Surrogate-model predictions

According to surrogate r2SCAN+rVV10, rhombohedral NaYS2 (0001) deposited on rhombohedral NaHoS2 (10-11) has an ideal work of separation of 0.75 J/m2.